* V$_{7}$FeCo$_{4}$O$_{19}$ (C2/c): ML-r2SCAN+U ratio of bulk modulus to shear modulus 2.51
* Hf$_{4}$CrAg$_{3}$ (P4/mmm): ML-r2SCAN ratio of bulk modulus to shear modulus 2.81
* Sr$_{15}$TiO$_{17}$ (Pmm2): ML-r2SCAN+rVV10 ratio of bulk modulus to shear modulus 1.68
* TiTa2ON4 (P-1): ML-r2SCAN ratio of bulk modulus to shear modulus 2.08
* CsV$_{3}$O$_{6}$(PoO$_{3}$)$_{2}$ (P6$_{3}$): ML-r2SCAN ratio of bulk modulus to shear modulus 1.73
* Ta$_{2}$Ti$_{2}$CuPoO$_{12}$ (C2): ML-r2SCAN ratio of bulk modulus to shear modulus 2.20
* Fe6Si2WAu4 (C2/m): ML-r2SCAN ratio of bulk modulus to shear modulus 3.65
* Cu$_{4}$SnSr$_{2}$Se (P2/m): ML-r2SCAN+rVV10 ratio of bulk modulus to shear modulus 2.17
* YZrSi$_{2}$O$_{7}$ (C2): ML-r2SCAN+U ratio of bulk modulus to shear modulus 2.50
* Ca14Mg4Al12O35 (F23): ML-r2SCAN ratio of bulk modulus to shear modulus 1.74
* ZrCu4Ag (F-43m): ML-r2SCAN ratio of bulk modulus to shear modulus 2.23
* In6Ga2N (P-3m1): ML-r2SCAN ratio of bulk modulus to shear modulus 4.20
* La$_{4}$Y$_{10}$CuSn$_{4}$Pt (I4mm): ML-r2SCAN ratio of bulk modulus to shear modulus 1.87
* SrNiZn$_{5}$ (P4/mmm): ML-r2SCAN ratio of bulk modulus to shear modulus 2.38
* Sr$_{4}$PtAu$_{2}$ (C2/m): ML-r2SCAN ratio of bulk modulus to shear modulus 2.21
* Ca$_{8}$GaBi$_{3}$As$_{8}$ (R3m): ML-r2SCAN+rVV10 ratio of bulk modulus to shear modulus 1.68
* Ti$_{17}$Zn$_{3}$CuRe$_{12}$Pt (Pm): ML-r2SCAN ratio of bulk modulus to shear modulus 2.53
* Y$_{2}$Ir$_{4}$CuO$_{3}$ (P-4m2): ML-r2SCAN ratio of bulk modulus to shear modulus 3.33
* Mg$_{2}$TlBi$_{5}$O$_{2}$ (P1): ML-r2SCAN ratio of bulk modulus to shear modulus 2.85
* LiCu$_{4}$(AsO$_{4}$)$_{3}$ (C2/c): ML-r2SCAN ratio of bulk modulus to shear modulus 2.06
* Mn$_{5}$V$_{5}$Ni$_{3}$ (C2): ML-r2SCAN ratio of bulk modulus to shear modulus 1.58
* Y$_{6}$PbO$_{5}$ (C2/m): ML-r2SCAN ratio of bulk modulus to shear modulus 1.83
* LaCu$_{5}$Si (Pnma): ML-r2SCAN ratio of bulk modulus to shear modulus 2.52
* Sc3BiMoOs3Pt (P-3m1): ML-r2SCAN+rVV10 ratio of bulk modulus to shear modulus 2.27
* Y8SP3Te4 (R-3m): ML-r2SCAN+rVV10 ratio of bulk modulus to shear modulus 1.55
* Zr$_{2}$Sc$_{3}$TiIr$_{3}$Au$_{3}$ (I4mm): ML-r2SCAN ratio of bulk modulus to shear modulus 3.16
* Pd$_{2}$CoRhAl$_{4}$ (Amm2): ML-r2SCAN ratio of bulk modulus to shear modulus 2.19
* Si$_{2}$P$_{5}$Ru$_{2}$ (Pmm2): ML-r2SCAN+rVV10 ratio of bulk modulus to shear modulus 1.53
* Sc$_{2}$Rh$_{2}$Sn$_{3}$ (Pm): ML-r2SCAN ratio of bulk modulus to shear modulus 2.78
* BaSrAg2As2 (P-3m1): ML-r2SCAN+rVV10 ratio of bulk modulus to shear modulus 1.53
* LaCuC$_{2}$ (P4$_{1}$): ML-r2SCAN ratio of bulk modulus to shear modulus 2.06
* YScS3 (Pnma): ML-r2SCAN ratio of bulk modulus to shear modulus 2.14